Q: What does ML-r2SCAN give for (MgO)0.53(SiO2)0.47 glass (remark: a learned potential made the glass)?
A: The static dielectric constant ε0 is 7.24.

Q: What does ML-r²SCAN+rVV10 give for AcCdAsSe (Pmmn)?
A: The electron effective mass m* is 0.224 m_e.

Task: estimate the ML-r²SCAN+rVV10 result for the Ca4N(221) surface (Cmce).
Answer: work function Φ 2.91 eV

Task: estimate the ML-r2SCAN result for ordered Mg0.5Zn0.5Se (I-42d).
Answer: r2SCAN high-frequency relative permittivity 5.16

Q: What does ML-r2SCAN give for a film of V3Hf on a-SiO2 (remark: a learned potential made the glass)?
A: The work per unit area to separate the interface without relaxation is 2.83 J/m².

Task: estimate the ML model of a learned potential result for Si0.87Sr0.13O1.034N0.557 glass.
Answer: ρ 2.87 g/cm³

Task: estimate the ML-r2SCAN result for Sn on CdS(0001).
Answer: interface energy per unit area 0.27 J/m²

Q: What does ML-r²SCAN+rVV10 give for NaRbPbSe2 (C2/m)?
A: The hole effective mass mp* is 2.84 m_e.